At the ML-r²SCAN level, Ti8NiPd3 (space group P4/mmm) shows a ħω_p of 3.8 eV.
According to ML-r²SCAN, MnAg2Au6 (space group C2/m, monoclinic) has a ħω_p of 5.8 eV.
At the ML-r²SCAN level, Ni3TeIr2Se2 (space group R3m) shows a ħω_p of 3.1 eV.
According to ML-r²SCAN, Mg9InGa2 (space group P4/mmm) has a ħω_p of 7.3 eV.
At the ML-r²SCAN level, Ti5ZrC5 (space group C2/m, monoclinic) shows a ħω_p of 3.2 eV.
According to ML-r²SCAN, Zr5NbRu4 (space group P4/mmm) has a ħω_p of 4.1 eV.
At the ML-r²SCAN level, BaSr2In15Pt6 (space group Immm) shows a ħω_p of 3.6 eV.
At the ML-r²SCAN level, La3PtAg (space group C2/m, monoclinic) shows a ħω_p of 2.3 eV.
At the ML-r2SCAN+rVV10 level, Sr2MgAg3Mo4 (space group P-4m2, tetragonal) shows a ħω_p of 3.2 eV.
According to ML-r2SCAN, from the Fermi surface, CuZn3S4 (space group P-4m2, tetragonal) has a ⟨ωp⟩ of 2.8 eV.
At the ML-r2SCAN+rVV10 level, NiHfTe (space group Cmcm, orthorhombic) shows a ħω_p of 3.1 eV.
At the ML-r²SCAN level, Zr2Ta4Ga3C3 (space group C2/c, monoclinic) shows a ħω_p of 3.2 eV.
According to ML-r²SCAN, Sc5Mg24 (space group I-43m, cubic) has a ħω_p of 2.7 eV.
According to ML-r²SCAN, TiMnSb3Ru3 (space group I4/mmm) has a ħω_p of 3.1 eV.
According to ML-r²SCAN, Mg32Si15Sb (space group P41) has a ħω_p of 2.1 eV.
According to ML-r²SCAN, BaSrCa6 (space group P-6m2) has a ħω_p of 2.0 eV.
According to ML-r²SCAN, FeZr4B4 (space group I4/m) has a ħω_p of 2.7 eV.
At the ML-r²SCAN level, LaSc4Te6 (space group Cmcm) shows a ħω_p of 2.2 eV.
At the ML-r²SCAN level, Pt2RhGe (space group Fmmm, orthorhombic) shows a ħω_p of 2.9 eV.
At the ML-r2SCAN+rVV10 level, Ru8IrZn2 (space group C2/m, monoclinic) shows a ħω_p of 3.7 eV.
According to ML-r2SCAN+rVV10, La2Pt2Bi (space group P4/mbm, tetragonal) has a ħω_p of 4.0 eV.
At the ML-r²SCAN level, Ca4ZnIn2 (space group R-3m, rhombohedral) shows a ħω_p of 2.6 eV.
According to ML-r²SCAN, Ti6Sb3PtRh2Au (space group P-4m2, tetragonal) has a ħω_p of 1.9 eV.
According to ML-r²SCAN, LaSi (space group Pnma) has a ħω_p of 2.8 eV.
At the ML-r²SCAN level, Ti8B2Ir2Pd5Rh (space group Pm, monoclinic) shows a ħω_p of 2.2 eV.
According to ML-r²SCAN, PtFe3Rh4 (space group P4/mmm, tetragonal) has a ħω_p of 4.9 eV.
At the ML-r²SCAN level, BaPdNpS3 (space group P3m1, trigonal) shows a ħω_p of 1.0 eV.
At the ML-r²SCAN level, LaSn6 (space group C2/c, monoclinic) shows a ħω_p of 4.5 eV.
According to ML-r²SCAN, Ti18GaSb3Rh2 (space group Amm2, orthorhombic) has a ħω_p of 1.7 eV.
According to ML-r²SCAN, Cu2Ag2GeIrPd2 (space group P4mm, tetragonal) has an unscreened plasma frequency ωp from the r²SCAN functional of 5.0 eV.
At the ML-r²SCAN level, Hf3B2Te (space group P63/mmc) shows a ħω_p of 3.5 eV.
At the ML-r²SCAN level, TiRu2P3 (space group P212121, orthorhombic) shows a ħω_p of 1.7 eV.